{"formula": "monoclinic Ag2 In2 Se3(011)", "sg": "No. 14", "xc": "ML-r2SCAN+rVV10", "γ_surf [J m⁻²]": 0.47}